Approximate values from a learned model:

With ML-r2SCAN+rVV10, we obtain for monoclinic KLiPbS2 [C2/m] a m_h* of 2.37 m0.